Ca2PdO4 [#139] / ML-DFT (r2SCAN) / ε2 at 0.5 eV excluding the intraband (Drude) term 1.15